Learned estimates of DFT results for materials that may not exist

[ML-r2SCAN on a learned potential's paths] SrLaAgSn [F-43m, No. 216], vacancy-mediated La self-diffusion, path: the easiest: migration barrier = 1.10 eV
[ML-GGA-PBEsol] Co2CrGa [Fm-3m, No. 225]: resistivity at 300 K = 63 μΩ cm
[ML-r2SCAN+rVV10] NdScBr3 [C2/m, No. 12]: hole mass = 4.8 m_e
[ML-r2SCAN+rVV10] amorphous B43C49H8 at 2.869 g/cm³ (remark: a learned potential made the glass): Young's modulus = 534 GPa